# Properties predicted by machine learning for materials that may not exist

ordered Mg0.5Zn0.5O [I41/amd, #141], Li_Mg defect / an ML model of the study of a defect (r2SCAN, against HSE06's band edges) (remark: further charges may be stable) / mid-gap defect formation energy in the most favourable chemical-potential limit -0.20 eV
In2GeSe [I-42d, #122], V_Ge defect, in the growth that favours it most / ML-r2SCAN+rVV10 with HSE06 band edges (remark: further charges may be stable) / formation energy (EF = Eg/2) 1.47 eV